Mg5Te5S8O12 (space group No. 146), temp. 300 K by ML-r2SCAN => isotopically pure lattice thermal conductivity 2.08 W/(m K)
Ag2ZnSiSe2S2 (space group No. 42), temp. 300 K by ML-r2SCAN => isotopically pure lattice thermal conductivity 0.81 W/(m K)
KHgF3 (space group Pnma), at 300 K by ML-r2SCAN => isotopically pure lattice thermal conductivity 0.82 W/(m K)
CsZr2(AsO4)3 (space group No. 167), temp. 300 K by ML-r2SCAN => isotopically pure lattice thermal conductivity 1.41 W/(m K)
La4Si3 (space group No. 220) by ML-r2SCAN => mean lattice thermal conductivity with one isotope of each element at 300 K by the Boltzmann equation in r2SCAN 2.88 W/(m K)
BaAg2SnS4 (space group No. 152), temp. 300 K by ML-r2SCAN => isotopically pure lattice thermal conductivity 0.58 W/(m K)
Ag2In2ZrO6 (space group No. 12), temp. 300 K by ML-r2SCAN => isotopically pure lattice thermal conductivity 8.1 W/(m K)
MgFeF4 (space group C2/c), at 300 K by ML-r²SCAN+U => isotopically pure lattice thermal conductivity 4.8 W/(m K)
EuGd2O4I (space group No. 123), temp. 300 K by ML-r2SCAN => isotopically pure lattice thermal conductivity 5.6 W/(m K)
K2PaTaO6 (space group No. 225) by ML-r2SCAN => mean lattice thermal conductivity with one isotope of each element at 300 K by the Boltzmann equation in r2SCAN 6.2 W/(m K)
Mg2HgZnTe4 (space group No. 121) by ML-r²SCAN+rVV10 => mean lattice thermal conductivity with one isotope of each element at 300 K by the Boltzmann equation in r2SCAN 2.21 W/(m K)
Zn3Te2S (space group P3m1), at 300 K by ML-r²SCAN+rVV10 => isotopically pure lattice thermal conductivity 9.4 W/(m K)